crystal & symmetry & case & method & remark & result \\
\hline
Ca2Al7Ga3Fe2Au3 & Pnma & - & ML-r²SCAN & - & predicted band gap 0.00 eV \\
monoclinic C10H18O2 & C2 & H vacancy, in the growth that favours it most & ML-r2SCAN with HSE06 band edges & further charges may be stable & formation energy with Fermi level in mid gap 1.55 eV \\